Surrogate-model predictions for known or invented materials (not simulated directly).

[ML-r2SCAN+rVV10 with HSE06 band edges] Ba3In2P4 (C2/c, no. 15), sulfur-on-phosphorus substitution, under the most favorable growth conditions for the defect (remark: further charges may be stable): formation energy ΔE_f with the Fermi level at the center of the bandgap = 1.04 eV
[ML-r2SCAN with HSE06 band edges] Br4CCs5 (P-1, no. 2), cesium-site vacancy, under the most favorable growth conditions for the defect (remark: further charges may be stable): formation energy ΔE_f with the Fermi level at the center of the bandgap = 0.79 eV
[ML-r2SCAN with HSE06 band edges] O4PaY (C2/c, no. 15), nitrogen-on-oxygen substitution, under the most favorable growth conditions for the defect (remark: further charges may be stable): formation energy ΔE_f with the Fermi level at the center of the bandgap = 1.69 eV
[ML-r2SCAN+rVV10 with HSE06 band edges] CdTe (P6_3mc, no. 186), indium-on-cadmium substitution, under the most favorable growth conditions for the defect (remark: further charges may be stable): formation energy ΔE_f with the Fermi level at the center of the bandgap = 0.00 eV
[ML-r2SCAN with HSE06 band edges] Ga10Gd3Ho3O24 (F-43m, no. 216), silicon-on-gallium substitution, under the most favorable growth conditions for the defect (remark: further charges may be stable): formation energy ΔE_f with the Fermi level at the center of the bandgap = -0.55 eV
[ML-r2SCAN with HSE06 band edges] Ca2GaO6Ta (I4/m, no. 87), tantalum antisite on the gallium site, under the most favorable growth conditions for the defect (remark: further charges may be stable): formation energy ΔE_f with the Fermi level at the center of the bandgap = -1.41 eV
[an ML model of the study of a defect (r2SCAN+rVV10, against HSE06's band edges)] As2PdSr3 (Pnma, no. 62), hydrogen interstitial (remark: further charges may be stable): formation energy of the defect with the Fermi level at mid-gap, under growth conditions that favour it = 0.54 eV
[ML-r2SCAN with HSE06 band edges] GeO8Si3 (P3_221, no. 154), aluminum-on-silicon substitution, under the most favorable growth conditions for the defect (remark: further charges may be stable): formation energy ΔE_f with the Fermi level at the center of the bandgap = 0.58 eV